Formula & Symmetry & System & Theory & Result \\
\hline
Sr4N2S & Pnma & (110) surface, from the bulk band edges & ML-HSE & ionization potential (IP) 2.81 eV \\
Ti16V8GeP7 & Fm-3m & - & ML-r²SCAN & estimated E_g 0.00 eV \\